Machine-learning estimates, not calculations

At the surrogate r²SCAN+rVV10 level, RbHoSe2(0001) with a KYS2(10-11) overlayer shows a separation work of 0.64 J/m².
According to surrogate r²SCAN+rVV10, Fm-3m PbSe(100) on P-3m1 ZrS2(0001) has a separation work of 0.37 J/m².
At the surrogate r²SCAN+rVV10 level, TiAlN2(001) [rock salt (100)] with a bcc W(110) overlayer shows a separation work of 3.32 J/m².
According to surrogate r²SCAN+rVV10, P63/mmc Er(10-10) on P21/m MoTe2(001) has a separation work of 1.92 J/m².
At the surrogate r²SCAN+rVV10 level, orthorhombic BiVO4(010) with a rhombohedral LaAlO3(10-14) overlayer shows a separation work of 1.04 J/m².
According to surrogate r²SCAN+rVV10, Cd(0001) bonded to brookite-type TiO2(110) (remark: this method failed a lab check: a work of adhesion's change between two substrates) has an ideal work of separation (W_sep) of 0.55 J/m².
At the surrogate r²SCAN+rVV10 level, Cmcm ZrSi(010) on R-3m AgInO2(01-12) (remark: this method failed a lab check: work of separation) shows a separation work of 1.43 J/m².
At the surrogate r²SCAN+rVV10 level, Gd2BiO2(103) with a HoTl(110) overlayer shows a separation work of 1.56 J/m².
According to surrogate r²SCAN+rVV10, Na3Sb(10-10) with a hexagonal MoTe2(0001) overlayer has a separation work of 0.27 J/m².
At the surrogate r²SCAN+rVV10 level, cubic ZnS(110) with a MgPd(111) overlayer (remark: this method failed a lab check: work of separation) shows a separation work of 1.4 J/m².
According to surrogate r²SCAN+rVV10, Pm-3m NbIr3(100) on P6/mmm TaB2(10-12) has a separation work of 5.18 J/m².
According to surrogate r²SCAN+rVV10, TiRe(100) with a CrB(010) overlayer has a separation work of 5.72 J/m².